Estimates, from a fitted model

Table. ML-estimated formation enthalpy [eV per atom].
RbHgPb2I7, -0.72
AsBi, -0.04
BO4V, -2.42
Sm0.88Pr0.12CoO2.982, -2.61
Y2.96Ge0.04Fe5O12, -2.58
Y2Se3 (Pnma), -2.13
Al2NiSn, -0.34
tetragonal Sn0.78Cu0.22O2 (P4_2/mnm, No. 136), -1.69
BeCs4I3N, -1.18
Co0.8Mn0.2S1.77, -0.57
Mn5N3.9C0.1, -0.42
CsCo2I4Cl, -0.81
Na3NF5.7H0.3, -2.11
BaP3, -0.79
LiEu2AlFe2O8, -2.73
ordered Mg0.6Cd0.4S, -1.30